# Values estimated by a neural network for materials that may not exist (not first-principles results)

Crystal; Space group; Case; Theory; Remark; Acceptor level (0/-) above E_v [eV]
monoclinic AgZnInTe3; Cm; Pd at the Zn position; ML-r²SCAN+rVV10 with HSE06 band edges; further charges may be stable; 0.37